# Approximate values from a learned model for known or invented materials

With ML-r2SCAN, we obtain for AgNdOS (P21) a clamped-ion dielectric permittivity ε(∞) of 6.0.
Calculations on ordered Mg0.5Cd0.5Se (No. 115) with ML-HSE06 yield a clamped-ion dielectric permittivity ε(∞) of 5.0.
Calculations on Mn3Zr5Te2O20 (No. 139) with ML-HSE06, on the structure from r²SCAN+U yield an ε_∞ (HSE06) of 4.6.
Calculations on MoCs2O4 (No. 62) with ML-HSE06 yield a clamped-ion dielectric permittivity ε(∞) of 2.6.
With ML-HSE06, we obtain for Mo2SiS6 (No. 164) a clamped-ion dielectric permittivity ε(∞) of 10.
Calculations on ordered SnTe0.5Se0.5 (No. 160) with ML-r²SCAN and r²SCAN+rVV10 yield a clamped-ion dielectric permittivity ε(∞) of 17.
Calculations on ordered NaSe0.5S0.5 (No. 187) with ML-r2SCAN yield an ε_∞ (r2SCAN) of 4.1.
With ML-r²SCAN+U and HSE06, we obtain for FeO(OH)·H2O (No. 36) a clamped-ion dielectric permittivity ε(∞) of 3.4.
With ML-HSE06, we obtain for InCa2Cl5 (No. 14) a clamped-ion dielectric permittivity ε(∞) of 3.4.
Calculations on Cs3K2RbSi3Te6S3 (P1) with ML-r2SCAN yield an ε_∞ (r2SCAN) of 3.9.
With ML-r2SCAN, we obtain for Co2SiO4 (No. 70) a clamped-ion dielectric permittivity ε(∞) of 4.0.
Calculations on ZnCa4O5 (No. 12) with ML-HSE06 yield a clamped-ion dielectric permittivity ε(∞) of 3.6.
Calculations on Ti11NiO24 (No. 21) with ML-r²SCAN+U and HSE06 yield a clamped-ion dielectric permittivity ε(∞) of 5.6.
With ML-HSE06, we obtain for AlGeTe (No. 156) a clamped-ion dielectric permittivity ε(∞) of 9.
With ML-r²SCANh, we obtain for BeP2N4 (No. 11) a clamped-ion dielectric permittivity ε(∞) of 4.1.
With ML-r2SCAN, we obtain for Sr(ClO3)2·H2O (No. 15) a clamped-ion dielectric permittivity ε(∞) of 2.6.